Machine-learning estimates, not calculations

According to ML-predicted r2SCAN+rVV10, Pm-3m YAg(110) on Cmcm ScSi(010) has an ideal work of separation of 1.9 J m⁻².

According to ML-predicted r2SCAN+rVV10, tetragonal CuMnAs(001) on monoclinic NdSe2(100) (remark: this method failed a lab check: work of separation) has an ideal work of separation of 1.5 J m⁻².

At the ML-predicted r2SCAN+rVV10 level, R-3m KDyS2(10-14) on P3121 Te(10-10) shows an ideal work of separation of 0.4 J m⁻².

According to ML-predicted r2SCAN+rVV10, cubic ZrIr3(100) on cubic ZrRh3(111) has an ideal work of separation of 4.9 J m⁻².

According to ML-predicted r2SCAN+rVV10, hexagonal NbN(10-10) on cubic TbHg(100) has an ideal work of separation of 3.1 J m⁻².

According to ML-predicted r2SCAN+rVV10, NiAl(110)/ruthenium diboride-type RuB2(110) (remark: this method has passed no lab check, and failed one on pairs that react) has an ideal work of separation of 3.5 J m⁻².

At the ML-predicted r2SCAN+rVV10 level, Fm-3m LaP(100) on Fddd InOF(101) shows an ideal work of separation of 1.1 J m⁻².

At the ML-predicted r2SCAN+rVV10 level, hexagonal CuS(0001) on rhombohedral Ba3As2O8(0001) (remark: this method failed a lab check: work of separation) shows an ideal work of separation of 0.6 J m⁻².

At the ML-predicted r2SCAN+rVV10 level, hexagonal Ru(10-10) on rhombohedral KErTe2(10-14) (remark: this method failed a lab check: work of separation) shows an ideal work of separation of 1.9 J m⁻².

At the ML-predicted r2SCAN+rVV10 level, cubic LaRu2(110) on cubic Co2MnSi(110) shows an ideal work of separation of 3.9 J m⁻².

According to ML-predicted r2SCAN+rVV10, cubic K(100) on hexagonal YB2(11-20) has an ideal work of separation of 0.8 J m⁻².

According to ML-predicted r2SCAN+rVV10, F-43m NiMnSb(100) on Fm-3m TiC(100) has an ideal work of separation of 3 J m⁻².

At the ML-predicted r2SCAN+rVV10 level, hexagonal BaAg5(10-10) on cubic Nb(110) shows an ideal work of separation of 2.5 J m⁻².

According to ML-predicted r2SCAN+rVV10, I4/mmm NbGa3(101) on F-43m BeS(110) (remark: this method failed a lab check: work of separation) has an ideal work of separation of 1.1 J m⁻².

At the ML-predicted r2SCAN+rVV10 level, orthorhombic CuTe(001) on hexagonal YB2(11-20) shows an ideal work of separation of 1.2 J m⁻².

At the ML-predicted r2SCAN+rVV10 level, hexagonal NbGe2(0001) on orthorhombic P(010) (remark: this method failed a lab check: work of separation) shows an ideal work of separation of 1.1 J m⁻².

At the ML-predicted r2SCAN+rVV10 level, P-3m1 Ti2O(0001) on Fm-3m ThN(100) shows an ideal work of separation of 2.9 J m⁻².

According to ML-predicted r2SCAN+rVV10, tetragonal Mo2N(001) on cubic CsCl(110) (remark: this method failed a lab check: work of separation) has an ideal work of separation of 0.5 J m⁻².

At the ML-predicted r2SCAN+rVV10 level, tetragonal ZnAl2Te4(100) on tetragonal PbBrF(001) shows an ideal work of separation of 0.2 J m⁻².

At the ML-predicted r2SCAN+rVV10 level, tetragonal TiAl(001) on tetragonal AlInAs2(100) [zincblende (110)] (remark: this method failed a lab check: work of separation) shows an ideal work of separation of 3 J m⁻².

According to ML-predicted r2SCAN+rVV10, tetragonal NbIr(110) on cubic NaCl(100) (remark: this method failed a lab check: work of separation) has an ideal work of separation of 1 J m⁻².

According to ML-predicted r2SCAN+rVV10, cubic SrMg(100) on tetragonal Ta2Se(001) has an ideal work of separation of 1 J m⁻².

At the ML-predicted r2SCAN+rVV10 level, orthorhombic TaNi3(100) on cubic Au(111) shows an ideal work of separation of 3.5 J m⁻².

At the ML-predicted r2SCAN+rVV10 level, hexagonal BN(0001) on hexagonal MgMoN2(0001) shows an ideal work of separation of 0.6 J m⁻².